A machine-learned model estimated all of the following values to approximate the stated functional; they are not calculations or measurements. Some random noise has been added.

The ML-estimated r²SCAN functional places the work of separation after relaxation for the NiAl (110)-on-WSi-terminated W5Si3 (110) interface carrying boron at a dose of 6.0e14 cm^-2 (remark: not checked against measurements) at 2.9 J/m2.
The ML-estimated r²SCAN functional places the best-site segregation energy (interface minus semiconductor interior) for an extra iron atom between lattice sites at the interface that Ge (100) forms with Ta5Si3 (remark: an idealized interface) at -3.40 eV.
Within ML-estimated r²SCAN, the best-site segregation energy for the B_i defect at the Si (110) face beneath a layer of VGe2 (remark: an idealized interface) comes to -3.8 eV.
The ML-estimated HSE06 binding energy of the complex (neutral defects, positive if bound) for the Al interstitial neighboring the Hf interstitial in ZB InP is about 0.3 eV.
According to ML-estimated r²SCAN, the segregation energy (energy change on moving the dopant from inside the semiconductor to its most stable interface site) for titanium at an interstitial site in the interfacial region of a-Ba0.8La0.2O1.1/Si (100) (remark: an idealized interface; a learned potential made the glass) equals about -0.23 eV.
